Estimates for ideal, clean interfaces

* Im-3m Fe(110) on P63/mmc MnBi(10-10): surrogate r2SCAN+rVV10 work per unit area to separate the interface into two free surfaces 2.46 J m⁻²